LaMnAl4PN3 (P-1), (001) surface by ML-DFT-r2SCAN → electron work function 3.0 eV
tetragonal Ag2CS4Zn (I-4, #82) by ML-r2SCAN, quasi-harmonic to first order → r2SCAN-calculated average linear thermal expansivity at T = 300 K 9 ppm/K
TiC (100) (Fm-3m) deposited on SrAu2O4 (110) (I41/a) by ML-r2SCAN+rVV10 (remark: this method failed a lab check) → interfacial work of separation 2.4 J/m²
tetragonal MnTa8 (I4/mmm, #139) by ML-DFT-r2SCAN → estimated band gap 0.0 eV
a-Ta-Ti-Sr-O (cation ratio Ta:Ti:Sr = 61:31:8) by ML-DFT-r2SCAN (remark: a learned potential made the glass) → static relative permittivity εr 21
monoclinic C10H18P2Pb (C2/c, #15) by ML-r2SCAN+rVV10 → formation energy per atom -0.1 eV per atom
trigonal As5Cu2Pu3Sr(0001) (P3m1, #156) by ML-r2SCAN+rVV10 → electron work function 2.6 eV
InAs1−xSbx (x = 0.125)/InxGa1−xSb (x = 0.25) heterostructure grown on In0.625Al0.375As(001) by ML-HSE06 with spin–orbit coupling (remark: this method failed a lab check) → valence band offset of the first layer with respect to the second layer -0.6 eV